Estimates, from a fitted model

Columns: ML-estimated band gap [eV]; ML-estimated mean atomic volume [Å³]; ML-estimated formation enthalpy [eV/at.]
KCoAs0.92P0.08O4 (R-3) | 3.1, 14.9, -1.76
tantalum thallium ruthenium selenide (Ta2Tl4Ru2Se15) | 0.79, 26, -0.49
La0.85In1.15S3 | 1.6, 23, -1.49
magnesium zinc mercury selenide (Mg0.04ZnHg0.96Se2) | 1.0, 25, -0.54
PtSe0.4S1.6 | 0.9, 18.7, -0.38
lithium gallium indium telluride (LiGa0.22In0.78Te2) | 1.8, 31, -0.70
strontium lead selenide (Sr0.2Pb0.8Se) | 0.69, 29, -0.83
Cu3F3BiSe3 | 0.9, 17.9, -0.99
KPAg2Se4 | 2.2, 26, -0.45
cesium yttrium manganese selenide (CsYMnSe3) (Cmcm) | 2.0, 31, -1.63
Cd1.6Sr0.4Ca2Sb2O | 1.0, 24, -1.34
TlInAg2O4 | 1.8, 15.3, -0.91
cadmium manganese oxide (Cd4MnO5) | 2.0, 12.8, -1.47
CaGeN2 | 3.7, 13.2, -0.84
sodium potassium iron selenide (Na1.5K0.5Fe3Se4) (Fmmm) | 0.9, 23, -0.72
Ga1.92Fe0.08BP3O12 | 5.1, 12.0, -2.47
CdSiAg2S4 | 2.7, 22, -0.57
BaCa3(CO3)4 | 6.6, 12.5, -2.52
Fe0.96Ba0.04PO4 | 2.5, 12.0, -2.23
K2Lu2Se7 | 1.7, 27, -1.38
Cs4BiP3Se7 | 1.5, 34, -0.79
KSbSe6 | 1.6, 29, -0.40
LiCaGaGe2S7 | 3.2, 22, -1.05
Be3Sb1.6P0.4 | 0.71, 16.2, -0.10
Bi0.5O8Sc0.5Se2V | 2.6, 13.9, -1.68
B6Sb | 2.9, 10.1, -0.11
BrC6ClF4 | 3.8, 15.1, -0.59
Zn2GeSnP4 | 1.8, 21, -0.29
lutetium zinc oxide (Lu2ZnO4) | 4.6, 13.4, -3.27
cesium praseodymium niobium oxide (Cs3Pr14Nb6O36) | 3.9, 15.5, -3.40
AgBi(SbO3)2 | 2.5, 13.9, -1.27
cesium potassium thulium chloride (Cs2KTmCl6) | 6.9, 34, -2.51